Learned estimates of DFT results for materials that may not exist.

We ran ML-r2SCAN on Zr5InPb3 (P63/mcm) and found that its resistivity at 300 K is 66 μΩ cm.

When cubic CrW (Fd3̄m, no. 227) is calculated with ML-PBEsol, the resistivity at 300 K is 14.0 μΩ cm.

We ran ML-r2SCAN on orthorhombic Zr₂NiCa (Cmcm, no. 63) and found that its resistivity at 300 K is 61 μΩ cm.

When hexagonal Rh₁₆AgNi₄₈Mg₃Y₈ (P6̄m2, no. 187) is calculated with ML-r2SCAN, the resistivity at 300 K is 32.1 μΩ cm.

When cubic HfSc₄Se₃ (Pm3̄m, no. 221) is calculated with ML-r2SCAN, the resistivity at 300 K is 60 μΩ cm.

When cubic PtCu₂Sc (I4̄3d, no. 220) is calculated with ML-r2SCAN, the resistivity at 300 K is 19.1 μΩ cm.

We ran ML-r2SCAN on trigonal TlMgLi₁₂RbSe (P3m1, no. 156) and found that its resistivity at 300 K is 20.8 μΩ cm.

When tetragonal Ga₁₀NiLa₂ (I4/mmm, no. 139) is calculated with ML-r2SCAN, the resistivity at 300 K is 28.6 μΩ cm.

We ran ML-PBEsol on tetragonal Ni₁₂VSi₃ (P4/mmm, no. 123) and found that its resistivity at 300 K is 42.2 μΩ cm.

We ran ML-r2SCAN on Li7Ni13Ge3Sb8 (I4/mmm) and found that its resistivity at 300 K is 25.9 μΩ cm.

We ran ML-r2SCAN on monoclinic Ag₂AlHf₅Te₄N₇ (C2/m, no. 12) and found that its resistivity at 300 K is 51 μΩ cm.

We ran ML-r2SCAN on TiTa3C2 (Pm) and found that its resistivity at 300 K is 22.1 μΩ cm.

We ran ML-r2SCAN on Sr2Pt3Bi5 (Cmc21) and found that its resistivity at 300 K is 145 μΩ cm.

We ran ML-r2SCAN on tetragonal W₃Nb (P4/mmm, no. 123) and found that its resistivity at 300 K is 4.15 μΩ cm.

We ran ML-r2SCAN on Ho3Ta2Mn21S9 (R-3m) and found that its resistivity at 300 K is 186 μΩ cm.

We ran ML-PBEsol on monoclinic Ru₆PdIn₄Al (Cm, no. 8) and found that its resistivity at 300 K is 35.4 μΩ cm.

When orthorhombic CoMn₂Si₃ (P2₁2₁2₁, no. 19) is calculated with ML-r2SCAN, the resistivity at 300 K is 88 μΩ cm.

We ran ML-PBEsol on rhombohedral Au₄Ni₃Al₈ (R3̄m, no. 166) and found that its resistivity at 300 K is 10.2 μΩ cm.

When rhombohedral Bi₂Ag₃Nb₄Se₁₂ (R3̄, no. 148) is calculated with ML-r2SCAN, the resistivity at 300 K is 245 μΩ cm.

We ran ML-PBEsol on orthorhombic Bi₃Ti₅ (Pnma, no. 62) and found that its resistivity at 300 K is 224 μΩ cm.

When MgPdCu (P3m1) is calculated with ML-r2SCAN, the resistivity at 300 K is 4.7 μΩ cm.

When orthorhombic AuCu₉Sr₂ (Pmmm, no. 47) is calculated with ML-r2SCAN, the resistivity at 300 K is 8.6 μΩ cm.

We ran ML-r2SCAN on La2Ir4Ca3 (Cmc21) and found that its resistivity at 300 K is 81 μΩ cm.

When trigonal IrNi₂Sb₆ (P3̄1m, no. 162) is calculated with ML-r2SCAN, the resistivity at 300 K is 26.9 μΩ cm.

When tetragonal NiZrGeAs (P4/nmm, no. 129) is calculated with ML-PBEsol with spin–orbit coupling, the resistivity at 300 K is 30.7 μΩ cm.

We ran ML-r2SCAN on tetragonal AlKSi (P4/nmm, no. 129) and found that its resistivity at 300 K is 83 μΩ cm.

We ran ML-r2SCAN on SbIr3 (Pmmn) and found that its resistivity at 300 K is 43.2 μΩ cm.

When trigonal Hf₂Cu₂SrNa (P3̄m1, no. 164) is calculated with ML-r2SCAN, the resistivity at 300 K is 41.5 μΩ cm.

When rhombohedral GaRhPu (R3̄m, no. 166) is calculated with ML-r2SCAN, the resistivity at 300 K is 93 μΩ cm.

We ran ML-r2SCAN on hexagonal La₂Ca₄C₃N₆ (P6₃/mmc, no. 194) and found that its resistivity at 300 K is 76 μΩ cm.

We ran ML-r2SCAN on orthorhombic Ti₂Hf₁₀H₂N₁₁ (Immm, no. 71) and found that its resistivity at 300 K is 32.5 μΩ cm.

We ran ML-PBEsol on LiCo3Ni4Sn14 (R3) and found that its resistivity at 300 K is 27.1 μΩ cm.